{"compound": "amorphous Sb73Mg27 oxide", "method": "ML-r2SCAN", "remark": "a learned potential made the glass", "formation energy [eV per atom]": -2.1}
{"compound": "amorphous Si11Ga7Te76Se6", "method": "ML-r2SCAN+D3", "remark": "a learned potential made the glass", "formation energy [eV per atom]": 0.0}
{"compound": "amorphous Al58Ta34Si5Sr3 oxide", "method": "ML-r2SCAN", "remark": "a learned potential made the glass", "formation energy [eV per atom]": -3.1}
{"compound": "amorphous Se37Ga54Te9", "method": "ML-r2SCAN+D3", "remark": "a learned potential made the glass", "formation energy [eV per atom]": -0.5}
{"compound": "amorphous Si33Ga22Te41Se4", "method": "ML-r2SCAN+D3", "remark": "a learned potential made the glass", "formation energy [eV per atom]": -0.1}
{"compound": "amorphous 90.5Ga2O3-9.5SrO (mol%)", "method": "ML-r2SCAN", "remark": "a learned potential made the glass", "formation energy [eV per atom]": -2.3}
{"compound": "amorphous 49.4SiO2-20.1Al2O3-20.8SrO-9.7Y2O3 (mol%)", "method": "ML-r2SCAN", "remark": "a learned potential made the glass", "formation energy [eV per atom]": -3.2}
{"compound": "amorphous Ga34Si5Se40S21", "method": "ML-r2SCAN+D3", "remark": "a learned potential made the glass", "formation energy [eV per atom]": -0.6}
{"compound": "amorphous Sb35Ga11S46Se8", "method": "ML-r2SCAN+D3", "remark": "a learned potential made the glass", "formation energy [eV per atom]": -0.3}
{"compound": "amorphous 91.3SiO2-8.7Al2O3 (mol%)", "method": "ML-r2SCAN", "remark": "a learned potential made the glass", "formation energy [eV per atom]": -2.9}
{"compound": "amorphous Ge43S24Te33", "method": "ML-r2SCAN+D3", "remark": "a learned potential made the glass", "formation energy [eV per atom]": -0.1}
{"compound": "amorphous 78SiO2-17.1Ta2O5-4.9La2O3 (mol%)", "method": "ML-r2SCAN", "remark": "a learned potential made the glass", "formation energy [eV per atom]": -3.0}
{"compound": "amorphous Ge49S51", "method": "ML-r2SCAN+D3", "remark": "a learned potential made the glass", "formation energy [eV per atom]": -0.2}
{"compound": "amorphous Si59Sc41 oxide", "method": "ML-r2SCAN", "remark": "a learned potential made the glass", "formation energy [eV per atom]": -3.2}
{"compound": "amorphous Ge11Se8Te81", "method": "ML-r2SCAN+D3", "remark": "a learned potential made the glass", "formation energy [eV per atom]": 0.1}
{"compound": "amorphous Ge29Sb15As22Se34", "method": "ML-r2SCAN+D3", "remark": "a learned potential made the glass", "formation energy [eV per atom]": 0.0}